These calculated values have been blurred a little, so none is exact

An Al_Hf substitution next to a Mg atom occupying a Hf site in monoclinic HfO2 was studied in approximate HSE06 (remark: the host may rearrange around Al_Hf–Mg_Hf(-1)), where its (-1/-3) level measured from the valence band maximum equals 2.23 eV.
The nearest-neighbour configuration of the S-on-N substitution and S substituting for N in cubic BN was studied in approximate HSE06, where its binding energy (positive if they attract) (between neutral defects) equals 0.35 eV.
The Zr_Sc-Zr_Sc complex in bixbyite Sc2O3 was studied in approximate HSE06, where its binding energy of the complex formed via Zr_Sc(-1) + Zr_Sc(-1) → Zr_Sc–Zr_Sc(-2) equals -0.14 eV.
Within approximate HSE06, the first-neighbour pair formed by the Al_Zr substitutional defect and the La-on-Hf substitution in HfZrO4 in Pc (an ordered alloy) is found to have a pair binding energy at total charge -2 of -0.21 eV.